Machine-learning estimates, not calculations

Calculations on I-42m V3S(100) on F-43m BP(110) with ML-predicted r²SCAN+rVV10 (remark: this method failed a lab check: work of separation) yield a work of separation (WoS) of 3.09 J/m².
Calculations on a cubic ScSe(100)/fcc Cu(110) stack with ML-predicted r²SCAN+rVV10 yield a work of separation (WoS) of 1.55 J/m².
Calculations on R-3m RbLaS2(10-14) on Fddd BaAu2P4(001) with ML-predicted r²SCAN+rVV10 yield a work of separation (WoS) of 0.64 J/m².
With ML-predicted r²SCAN+rVV10, we obtain for a trigonal Ti3O(0001)/trigonal NiTe2(0001) stack a work of separation (WoS) of 2.75 J/m².
With ML-predicted r²SCAN+rVV10, we obtain for a xenotime TbPO4(100)/hexagonal MoTe2(0001) stack a work of separation (WoS) of 0.35 J/m².
With ML-predicted r²SCAN+rVV10, we obtain for a tetragonal YB4(110)/monoclinic CuAl(10-1) stack a work of separation (WoS) of 3.5 J/m².
With ML-predicted r²SCAN+rVV10, we obtain for a ferroelectric orthorhombic HfO2(210)/orthorhombic Ca2SiO4(010) stack a work of separation (WoS) of 2.51 J/m².
With ML-predicted r²SCAN+rVV10, we obtain for a tetragonal NbAs(001)/cubic CsHgF3(100) stack (remark: this method failed a lab check: work of separation) a work of separation (WoS) of 4.41 J/m².
With ML-predicted r²SCAN+rVV10, we obtain for Cmcm CaPtO3(010) on P63mc AlN(10-10) a work of separation (WoS) of 1.66 J/m².
Calculations on Pnma BaCeO3(010) on I4/m Ba2CaWO6(110) with ML-predicted r²SCAN+rVV10 yield a work of separation (WoS) of 2.3 J/m².
Calculations on a rock-salt TbAs(100)/α-V3S(110) stack with ML-predicted r²SCAN+rVV10 yield a work of separation (WoS) of 1.94 J/m².
Calculations on a β-Mo2N(101)/cubic ScPtSb(110) stack with ML-predicted r²SCAN+rVV10 (remark: this method failed a lab check: work of separation) yield a work of separation (WoS) of 3.14 J/m².
With ML-predicted r²SCAN+rVV10, we obtain for a hexagonal V2AlC(0001)/hexagonal YCu5(10-10) stack a work of separation (WoS) of 3.58 J/m².
With ML-predicted r²SCAN+rVV10, we obtain for P-3m1 TiSe2(0001) on Pm-3m TmTl(111) a work of separation (WoS) of 1.81 J/m².
With ML-predicted r²SCAN+rVV10, we obtain for a tetragonal NdOBr(001)/cubic LiBr(100) stack a work of separation (WoS) of 0.35 J/m².
With ML-predicted r²SCAN+rVV10, we obtain for a fcc Cu(111)/rhombohedral MnTiO3(0001) stack (remark: this method failed a lab check: work of separation) a work of separation (WoS) of 1.19 J/m².
With ML-predicted r²SCAN+rVV10, we obtain for a hexagonal CuS(0001)/CrB-type TaB(010) stack a work of separation (WoS) of 3.98 J/m².
With ML-predicted r²SCAN+rVV10, we obtain for Re(0001) bonded to LaAlO3(10−10) (remark: this method failed a lab check: a work of adhesion's change between two substrates) an interfacial cleavage energy of 1.2 J/m².
Calculations on I-42m V3S(110) on Pnnm RuSb2(101) with ML-predicted r²SCAN+rVV10 (remark: this method failed a lab check: work of separation) yield a work of separation (WoS) of 2.38 J/m².
Calculations on Au(001) bonded to TaSi2(0001) with ML-predicted r²SCAN+rVV10 (remark: this method has passed no lab check, and failed one on pairs that react) yield an interfacial cleavage energy of 2.96 J/m².
Calculations on a fcc Cu(111)/wurtzite CuI(0001)B stack with ML-predicted r²SCAN+rVV10 (remark: this method failed a lab check: work of separation) yield a work of separation (WoS) of 0.94 J/m².
With ML-predicted r²SCAN+rVV10, we obtain for a trigonal NiTe2(0001)/tetragonal Sr3Ti2O7(001) stack (remark: this method failed a lab check: work of separation) a work of separation (WoS) of 0.38 J/m².
With ML-predicted r²SCAN+rVV10, we obtain for P4/nmm LaOCl(001) on P42/mnm MnO2(100) a work of separation (WoS) of 0.35 J/m².
Calculations on a L12 CuAu3(110)/hexagonal TlInS2(10-12) stack with ML-predicted r²SCAN+rVV10 (remark: this method failed a lab check: work of separation) yield a work of separation (WoS) of 1.3 J/m².